Surrogate-model predictions

compound; method; remark; ideal work of separation [J m⁻²]
PtSi(100) (Pnma) on Pt2B(10-10) (P63/mmc); estimated r²SCAN+rVV10; -; 3.06
Im-3m V(110) on P6/mmm SrPd5(10-10); estimated r²SCAN+rVV10; -; 4.69
HfW2(100) (Fd-3m) on NaRhO2(0001) (R-3m); estimated r²SCAN+rVV10; this method failed a lab check: work of separation; 1.12
BaI2(100) (Pnma) on Mg3P2O8(011) (P21/c); estimated r²SCAN+rVV10; -; 0.6
PdCu3(111) (Pm-3m) on YNiSb(100) (F-43m); estimated r²SCAN+rVV10; this method failed a lab check: work of separation; 2.39
P6/mmm NbB2(10-11) on Pm-3m ErMg(110); estimated r²SCAN+rVV10; -; 2.95
LaZn(111) (Pm-3m) on V6C5(0001) (P3112); estimated r²SCAN+rVV10; -; 3.25
YAlO3(001) (Pnma) on ZnS(110) (F-43m); estimated r²SCAN+rVV10; -; 1.51
MoC(11-20) (P-6m2) on Cu(111) (Fm-3m); estimated r²SCAN+rVV10; -; 3.33
LaPd3(100) (Pm-3m) on MgSiAs2(001) (I-42d); estimated r²SCAN+rVV10; this method failed a lab check: work of separation; 2.7
Zr(0001) (P63/mmc) on WB(001) (I41/amd); estimated r²SCAN+rVV10; -; 4.93
YB12(100) (Fm-3m) on Cu3Au(100) (Pm-3m); estimated r²SCAN+rVV10; -; 3.51
Pm-3m MgPd(110) on P-3m1 SrMg2N2(0001); estimated r²SCAN+rVV10; this method failed a lab check: work of separation; 1.33
Ag2BaSnS4(010) (I222) on Bi2Se3(0001) (R-3m); estimated r²SCAN+rVV10; -; 0.25
Ti(0001) on top of B-ended AlB2(0001); estimated r²SCAN+rVV10; this method has passed no lab check, and failed one on pairs that react; 6.42
CuAu3(100) (Pm-3m) on ThTe(110) (Pm-3m); estimated r²SCAN+rVV10; -; 2.31
Pm-3m PdCu3(100) on Pm-3m TiIr3(100); estimated r²SCAN+rVV10; -; 5.21
DyCl3(010) (Cmcm) on Rb2HgO2(101) (I4/mmm); estimated r²SCAN+rVV10; -; 0.25
P6/mmm FeSn(10-10) on R-3c Ti2O3(0001); estimated r²SCAN+rVV10; -; 1.89
MnGa(001) (P4/mmm) on CdSiAs2(110) (I-42d); estimated r²SCAN+rVV10; this method failed a lab check: work of separation; 2.41
TiSi2(001) (Cmcm) on PtS(101) (P42/mmc); estimated r²SCAN+rVV10; this method failed a lab check: work of separation; 2.06
KSmS2(0001) (R-3m) on InN(0001)B (P63mc); estimated r²SCAN+rVV10; -; 0.96
P63/mmc Re(10-10) on Fd-3m YIr2(111); estimated r²SCAN+rVV10; -; 4.67
NbIr(110) (P4/mmm) on AgLaOS(102) (P4/nmm); estimated r²SCAN+rVV10; this method failed a lab check: work of separation; 2.39